Ta2O5 (C2/m, monoclinic), point defect V_O^×, μ_O at the O-rich limit
functional: ML-r2SCAN meta-GGA
ΔE_f: 5.21 eV